formula, symmetry, theory, refractive index at 589 nm
Ca8As5Cl, I-4, ML-r²SCAN shifted to the HSE06 gap, 3.3
Al4ZnHgS8, P1, ML-r²SCAN shifted to the HSE06 gap, 2.3
CoSnWO5, "P-1, no. 2", ML-r²SCAN shifted to the HSE06 gap, 2.5
MgTeRuO6, P-31c, ML-r²SCAN shifted to the HSE06 gap, 2.4
C14H11SeO3S, "P-1, no. 2", ML-r²SCAN+rVV10 shifted to the HSE06 gap, 2.0
ZnInSbTe, "Cc, no. 9", ML-r²SCAN+rVV10 shifted to the HSE06 gap, 4.0
Ca4Ga3Ni3O16, P21, ML-r²SCAN+U shifted to the HSE06 gap, 2.6
Tb2TiSnO7, Imma, ML-r²SCAN shifted to the HSE06 gap, 2.1
NdHBrF, "R-3m, no. 166", ML-r²SCAN+rVV10 shifted to the HSE06 gap, 2.0
Li2SrTiO4, "P3121, no. 152", ML-r²SCAN shifted to the HSE06 gap, 1.8
CsAgTeS3, "P21/c, no. 14", ML-r²SCAN+rVV10 shifted to the HSE06 gap, 2.6
Fr5At5Br4Cl6, "C2, no. 5", ML-r²SCAN shifted to the HSE06 gap + SOC, 2.3
Li2BaCeSe4, P2/m, ML-r²SCAN shifted to the HSE06 gap, 2.9
Cd2MnHfO6, "Pca21, no. 29", ML-r²SCAN+U shifted to the HSE06 gap, 2.4
Te8H11Cl2NPtSe, P-1, ML-r²SCAN+rVV10 shifted to the HSE06 gap, 3.4
GaNbO4, Cmcm, ML-r²SCAN+U shifted to the HSE06 gap, 2.0
SrTlV4Se8, "Cc, no. 9", ML-r²SCAN shifted to the HSE06 gap, 3.1
Fr2KYbCl6, C2/m, ML-r²SCAN+rVV10 shifted to the HSE06 gap, 1.6
RaCaIn4O8, R3m, ML-r²SCAN shifted to the HSE06 gap, 2.0
CuAlTeS, "Cc, no. 9", ML-r²SCAN shifted to the HSE06 gap, 2.9
SrLaAuTe3, "Cmcm, no. 63", ML-r²SCAN shifted to the HSE06 gap, 3.5
Y2S3, "Fddd, no. 70", ML-r²SCAN shifted to the HSE06 gap + SOC, 2.5
Mg2Ag2S7, "P31m, no. 157", ML-r²SCAN+rVV10 shifted to the HSE06 gap, 2.7
CaCu2TeO6, "R-3, no. 148", ML-r²SCAN shifted to the HSE06 gap, 2.0